{"formula": "amorphous Nb0.73Ti0.14Al0.13O2.3", "xc": "ML-r²SCAN+rVV10", "remark": "a learned potential made the glass", "ρ [g/cm3]": 4.12}
{"formula": "amorphous silicon tantalum aluminum oxynitride (Ta/(Si+Ta+Al) = 0.36, Al/(Si+Ta+Al) = 0.18, N/(N+O) = 0.35)", "xc": "ML-HSE", "remark": "a learned potential made the glass", "predicted energy gap including band tails [eV]": 3.43}
{"formula": "Li3CuH4", "sg": "I-42m, tetragonal", "xc": "ML-HSE", "predicted E_g [eV]": 3.27}
{"formula": "amorphous SiO2/HfO2 gate stack with 75% Y–25% Ti oxide dipole layer", "xc": "ML-r²SCAN", "remark": "a learned potential made the glass; this method failed a lab check; the HfO2 is largely crystalline", "ΔV_T [V]": -0.276}
{"formula": "C12H10Dy2O16", "sg": "P-1, triclinic", "case": "S at the O position", "xc": "ML-r²SCAN+rVV10 with HSE06 band edges", "remark": "further charges may be stable; 4f levels left out", "ε(0/+1) − E_v [eV]": 0.90}
{"formula": "PtP2", "sg": "Pa-3, cubic", "case": "Ga at the P position", "xc": "ML-HSE", "remark": "further charges may be stable", "ε(-1/0) − E_v [eV]": 0.21}
{"formula": "Cs2Rb2TeSe", "sg": "P4mm, tetragonal", "case": "vacant Rb site, at the defect's most favorable μ limit", "xc": "ML-r²SCAN with HSE06 band edges", "remark": "further charges may be stable", "defect formation energy with E_F halfway between the VBM and CBM [eV]": 0.47}
{"formula": "ZrPdAs", "sg": "P-62m, hexagonal", "xc": "ML-r²SCAN", "G [GPa]": 55}
{"formula": "tetragonal NiSi3P4(101) with a cubic YZn(110) overlayer", "xc": "ML-r²SCAN+rVV10", "remark": "this method failed a lab check", "separation work [J m-2]": 2.59}
{"formula": "CsKNaH3", "sg": "P2_1/m, monoclinic", "xc": "ML-r²SCAN0", "remark": "without LO-TO splitting", "highest optical phonon frequency at Γ [cm-1]": 1032}
{"formula": "CuMnF6", "sg": "P-1, triclinic", "case": "(0 0 1) facet", "xc": "ML-r²SCAN+rVV10", "ionization energy [eV]": 8.75}
{"formula": "ScTaCo2", "sg": "P4/mmm", "case": "(312) surface", "xc": "ML-RPBE", "Cl adsorption energy (RPBE) [eV]": -2.43}
{"formula": "C6H10Br4CuN8", "sg": "P2_1/c, monoclinic", "xc": "ML-HSE", "predicted E_g [eV]": 2.64}
{"formula": "WO(As2O7)", "sg": "Pnma", "xc": "ML-r²SCAN", "average electron effective mass [m_0]": 1.33}
{"formula": "Pd2Bi3", "sg": "I4/mmm, tetragonal", "xc": "ML-r²SCAN+rVV10", "heat of formation [eV/atom]": -0.18}
{"formula": "GeN", "sg": "P63/mmc", "case": "neutral Ge vacancy, Ge-rich", "xc": "ML-r²SCAN", "E_form [eV]": 3.56}
{"formula": "Ru4Rh3", "sg": "R-3m, rhombohedral", "xc": "ML-r²SCAN", "predicted E_g [eV]": 0.00}
{"formula": "β-(InxGa1−x)2O3 (x = 0.25)/β-(AlxIn1−x)2O3 (x = 0.75) (substrate: β-AlIn0.25Ga0.75O3(−201))", "xc": "an ML model of a dielectric-dependent hybrid + SOC", "remark": "this method failed a lab check", "CBM of β-Al1.5In0.5O3 relative to β-In0.5Ga1.5O3 [eV]": 1.17}
{"formula": "amorphous Zr0.74B0.26", "xc": "ML-r²SCAN", "remark": "a learned potential made the glass", "ρ [g/cm3]": 6.24}
{"formula": "amorphous In0.42Ga0.17Se0.41", "xc": "ML-r²SCAN+rVV10", "remark": "a learned potential made the glass", "formation energy per atom [eV/atom]": -0.40}
{"formula": "Na(110)/tugarinovite-type MoO2(010)", "xc": "ML-r²SCAN+rVV10", "remark": "this method failed a lab check", "ideal work of separation (W_sep) [J m-2]": 1.45}
{"formula": "CoAuZn5", "sg": "P4/mmm, tetragonal", "case": "(1 1 0) facet", "xc": "ML-GGA-PBEsol", "WF [eV]": 4.37}
{"formula": "Mg2Pd6Ag", "sg": "P4_2/mnm, tetragonal", "xc": "ML-r²SCAN", "predicted E_g [eV]": 0.00}
{"formula": "amorphous Si46Mg35Zr19 oxynitride with 15% N", "xc": "ML-r²SCAN+rVV10", "remark": "a learned potential made the glass", "elastic modulus (E) [GPa]": 114}